Predictions of a model fitted to DFT for real and hypothetical materials (not calculations)

compound	method	γ_int [J m-2]
ZrRu2 on ZnTe(001)	ML-r²SCAN	0.6
CoZn13 on Si(001)	ML-r²SCAN	0.9